Estimates for ideal, clean interfaces

ML-r2SCAN+rVV10 predicts that the P-421m barium triselenide (100)/F-43m gallium antimonide (110) interface has a work of separation of 0.5 J/m². ML-r2SCAN+rVV10 gives the Pn-3m cuprous oxide (111)/P-3m1 Hf2N2S (0001) interface a work of separation of 1.7 J/m². ML-r2SCAN+rVV10 predicts that Cmcm YGe3(001) on Fm-3m Mg2Sn(110) (remark: this method failed a lab check: work of separation) has a work of separation of 1.2 J/m². ML-r2SCAN+rVV10 predicts that the P-31c Ti3O (10-10)/I41/amd titanium dioxide (101) interface (remark: this method failed a lab check: work of separation) has a work of separation of 2.6 J/m². ML-r2SCAN+rVV10 gives the Mo-ended A15-type trimolybdenum silicide (110)/nickel (001) interface (remark: this method has passed no lab check, and failed one on pairs that react) a work of separation of 4.8 J/m². ML-r2SCAN+rVV10 predicts that the R-3 antimony triiodide (10-11)/Fd-3m magnesium scandium sulfide (100) interface has a work of separation of 0.7 J/m². ML-r2SCAN+rVV10 gives the Fm-3m aluminum (111)/Ibam Ba2ZnBi2 (010) interface (remark: this method failed a lab check: work of separation) a work of separation of 0.8 J/m². ML-r2SCAN+rVV10 predicts that the hafnium oxide (110) (polar orthorhombic hafnia type)/gold (001) interface (remark: this method failed a lab check: a work of adhesion's change between two substrates) has a work of separation of 1.1 J/m². ML-r2SCAN+rVV10 gives the silicon nitride (10−10) (α-silicon nitride type)/chromium (110) interface (remark: this method failed its lab check) a work of separation of 2.7 J/m². ML-r2SCAN+rVV10 predicts that I41/amd Sn(110) on Fm-3m Xe(100) (remark: this method failed a lab check: work of separation) has a work of separation of 0.2 J/m². ML-r2SCAN+rVV10 gives the Pm-3m TbMg (100)/I-42d CuBSe2 (101) interface (remark: this method failed a lab check: work of separation) a work of separation of 2.7 J/m². ML-r2SCAN+rVV10 gives P63/mmc Mg(10-10) on Pnma TiB(101) a work of separation of 2.5 J/m². ML-r2SCAN+rVV10 predicts that Cmcm CrB(010) on Pm-3m PrMg(110) has a work of separation of 3.2 J/m². ML-r2SCAN+rVV10 predicts that P-6m2 LiPd(10-10) on P63/mmc ScTe(10-10) has a work of separation of 1.4 J/m². ML-r2SCAN+rVV10 gives Pm-3m SmRh(111) on Pnnm OsP2(010) (remark: this method failed a lab check: work of separation) a work of separation of 3.2 J/m². ML-r2SCAN+rVV10 gives I-43d Sc4C3(110) on I-42m Cu2ZnGeS4(110) a work of separation of 3 J/m². ML-r2SCAN+rVV10 predicts that the R-3m antimony (0001)/P-6m2 tungsten mononitride (10-12) interface has a work of separation of 2.3 J/m². ML-r2SCAN+rVV10 predicts that the Fm-3m copper (111)/P3121 aluminum phosphate (0001) interface (remark: this method failed a lab check: work of separation) has a work of separation of 1.1 J/m². ML-r2SCAN+rVV10 predicts that Fm-3m YH2(111) on I41/amd GdVO4(100) (remark: this method failed a lab check: work of separation) has a work of separation of 1.4 J/m². ML-r2SCAN+rVV10 predicts that the Pm-3n Nb3Pt (111)/P3121 bismuth phosphate (10-10) interface (remark: this method failed a lab check: work of separation) has a work of separation of 2.4 J/m². ML-r2SCAN+rVV10 predicts that the TiSi-ended Mn5Si3-type pentatitanium trisilicide (10−11)/cobalt aluminide (110) interface (remark: this method has passed no lab check, and failed one on pairs that react) has a work of separation of 3.4 J/m². ML-r2SCAN+rVV10 predicts that the Immm V3B4 (001)/P-4m2 InGaSb2 (001) [zincblende (100)] interface (remark: this method failed a lab check: work of separation) has a work of separation of 2.7 J/m². ML-r2SCAN+rVV10 gives the P-31c Ti3O (0001)/P63/mmc tungsten diselenide (0001) interface (remark: this method failed a lab check: work of separation) a work of separation of 1.5 J/m². ML-r2SCAN+rVV10 predicts that the P21/m hafnium trisulfide (001)/P42/mnm iron trigallide (101) interface has a work of separation of 1.2 J/m².